Surrogate-model predictions for possibly hypothetical materials

- NaGeVO5 in P-1: ML-r²SCAN+rVV10 conduction-band effective mass 2.33 m₀
- C19H17BrO2 in No. 4: ML-r²SCAN+rVV10 conduction-band effective mass 7.4 m₀
- Zr3As in No. 160: ML-r²SCAN+rVV10 bare plasma frequency ωpl 1.59 eV
- hafnium silicon magnesium aluminum oxynitride glass (Hf0.5Si0.23Mg0.18Al0.09O1.291N0.323): ML-r²SCAN with HSE06's shift (remark: a learned potential made the glass; this method failed a lab check) predicted optical band gap (Tauc) 4.40 eV
- monolayer ZrS2 on AuAl2(111): ML-r²SCAN+rVV10 with HSE06 band edges (remark: this method failed a lab check) n-SBH 0.36 eV
- Sc16AuBi11 in P-4: ML-DFT (r2SCAN) compression modulus 66 GPa
- amorphous Lu76P24 oxide: ML-r²SCAN with HSE06's shift (remark: a learned potential made the glass; this method failed a lab check) predicted optical band gap (Tauc) 5.73 eV
- Ba4Sc3VO12 in P-1, at 300 K: ML-r²SCAN+U isotope-pure lattice thermal conductivity (LTC) 3.03 W m-1 K-1